crystal & symmetry & system & theory & remark & result \\
\hline
hexagonal MoSe$_{2}$(0001)/tetragonal ZnF$_{2}$(110) & - & - & ML-r2SCAN+rVV10 & - & minimum atom–atom distance between film and substrate 2.99 angstrom \\
Ca$_{2}$GaSbS$_{6}$ & #14 & - & ML-HSE06 & - & predicted E$_{g}$ (direct) 1.44 eV \\
Zr$_{12}$H$_{7}$N$_{2}$O$_{7}$Pr & #15 & - & ML-r2SCAN+rVV10 & - & lateral contraction ratio ν 0.284 \\
IrHf$_{4}$Ru & #189 & - & ML-r2SCAN & - & stiffness coefficient c$_{12}$ 135 GPa \\
interface between AuGa and Ge(001) & - & - & ML-r2SCAN with HSE06 band edges & this method failed a lab check & E$_{F}$ − E$_{v}$ at the interface -0.03 eV \\
Cmcm ZrSi2(001) on Im-3m Mo(110) & - & - & ML-r2SCAN+rVV10 & - & contact potential difference Φ(ZrSi$_{2}$) − Φ(Mo) -0.22 eV \\
AgLa$_{3}$Bi$_{2}$S$_{2}$ & #6 & - & ML-r2SCAN+rVV10 & - & lattice vibrational free energy at 600 K -214 meV atom⁻¹ \\
SrAg$_{5}$Ga$_{2}$ & #71 & - & ML-r2SCAN & - & stiffness coefficient c$_{44}$ 23.4 GPa \\
Er2(SO3)3 & Cc & - & ML-r2SCAN & - & lattice vibrational free energy at 600 K -39 meV atom⁻¹ \\
Mg2Ni5Sc & C2/c & - & ML-r2SCAN & - & lightness in the CIE L*a*b* color space 81.3 \\
Fe2Gd4Si5O18 & Cccm & - & ML-r2SCAN+U & - & predicted derivative of the smallest direct gap with respect to ln V 0.78 eV \\
K$_{2}$PdCl$_{4}$F$_{2}$ & #12 & - & ML-r2SCAN+rVV10 shifted to the HSE06 gap & - & RI (long-wavelength limit) 1.95 \\
Y2C on BeTe(001) & - & - & ML-r2SCAN with HSE06 band edges & this method failed a lab check & E$_{F}$ − E$_{v}$ at the interface 1.44 eV \\
ScV$_{2}$Ir$_{3}$F$_{24}$ & #11 & - & ML-r2SCAN+rVV10 & - & stiffness coefficient c$_{13}$ 21 GPa \\
Cd4Hg12TeSe12S3 & P-1 & at 300 K & ML-r2SCAN+rVV10 & - & c-axis phonon thermal conductivity k$_{ph}$ 0.37 W m⁻¹ K⁻¹ \\
TiMnC & #189 & - & ML-r2SCAN & - & Weiss constant θ 197 K \\